Estimates, from a fitted model

Columns: ML-estimated highest Γ-point phonon frequency [cm⁻¹]; ML-estimated Debye temperature θ_D [K]; ML-estimated mean atomic volume [Å³]; ML-estimated bulk modulus [GPa]
Na2SrC2O6: 1400, 390, 12.56, 50
PtHf3NbRbO11: 860, 390, 13.52, 150
Mn2YAsO7: 910, 440, 12.41, 110
Si6Cl4O2: 840, 300, 22.7, 20
CuZn2P2O8 (P2_1/c): 1200, 430, 11.61, 77
Zr2O2Fe3: 470, 420, 12.60, 170
Ag2Ni3NaF9: 530, 340, 12.15, 80
CaBr0.2Cl1.8: 270, 250, 28.0, 27
Sn2ZrCl12: 410, 160, 29.5, 10
Eu4P2O: 310, 250, 25.4, 58
GaTe2I: 230, 150, 34.8, 22
Ti0.24Hf0.76N (Fm-3m): 570, 480, 11.18, 260
Ag2GeHgS4: 400, 200, 22.7, 55
Fe3MnAs4: 300, 350, 14.65, 90
Ca0.89Eu0.11B6: 1300, 790, 10.30, 160
MgSiTeO6 (P-31c): 810, 610, 10.37, 140